Rough figures, taken from calculations and perturbed at random.

The predicted shift of the electron barrier for substitutional Al on Ge site 4, coordinated by 1 Ti, 3 Ge and 1 Si, in atomic layer 2 of the Si0.5Ge0.5/amorphous Ti0.33(Si,Ge)0.67 interface (sample 4), using approximate r2SCAN (VASP, relaxed, k points: 4), is 0.31 eV.
In approximate HSE06 + spin-orbit coupling, the shift of the electron barrier associated with S_Si at the a-Ti0.50Si0.50/Si contact (sample 11, plane 2, site 1, neighbours: 1 Ti, 4 Si) is about -0.06 eV.
Modelling the Al-doped a-Ti0.50Si0.50/Si contact (sample 3, dopant on Si site 1 in the film, coordination 4 Ti + 3 Si) with approximate HSE06 + spin-orbit coupling, one finds that the shift of the electron barrier is about 0.04 eV.
Evaluating the shift of the electron barrier for Sb for Si in plane 3 (site 4, with 4 Si as neighbours) at a contact of amorphous Ti0.50Si0.50 on Si, sample 14 with approximate HSE06 (Ansatz, unrelaxed) gives -0.35 eV.
For Al for Si in plane 2 (site 3, with 2 Ge and 2 Si as neighbours) at a contact of amorphous Ti0.50(Si,Ge)0.50 on Si0.5Ge0.5, wide sample 6, the shift of the electron barrier expected from approximate HSE06 + spin-orbit coupling is about 0.2 eV.
Property: shift of the electron barrier; system: the In-doped a-Ti0.50Si0.50/Si contact (wide sample 1, dopant on Si site 1 in plane 1, coordination: 2 Ti + 3 Si); approximate r2SCAN (VASP, unrelaxed, spin orbit: False) value: -0.3 eV.
In approximate r2SCAN (VASP, relaxed), the shift of the electron barrier associated with In for Si in plane 5 (site 1, with 4 Si as neighbours) at a contact of amorphous Ti0.50Si0.50 on Si, sample 10 is 1.02 eV.
